Rough figures, taken from calculations and perturbed at random

Crystal & Case & Theory & Remark & Result \\
\hline
monoclinic HfO2 & nitrogen substituting for oxygen complexed with strontium substituting for hafnium & approximate HSE06 & the host may rearrange around N_O(+3); the host may rearrange around Sr_Hf(0) & pair binding energy for N_O••• + Sr_Hf× → (N_O–Sr_Hf)••• (positive means attraction) 2.98 eV \\
cassiterite (SnO2) & indium substituting for tin complexed with antimony substituting for tin & approximate HSE06 & - & pair binding energy for In_Sn′ + Sb_Sn• → (In_Sn–Sb_Sn)× (positive means attraction) 0.42 eV \\
monoclinic ZrO2 & hafnium substituting for zirconium complexed with magnesium substituting for zirconium & approximate HSE06 & - & pair binding energy for Hf_Zr× + Mg_Zr× → (Hf_Zr–Mg_Zr)× (positive means attraction) -0.34 eV \\
4H-SiC & magnesium substituting for silicon complexed with vanadium substituting for silicon & approximate HSE06 & - & pair binding energy for n-type limit, E_F = E_c (positive means attraction) -0.73 eV \\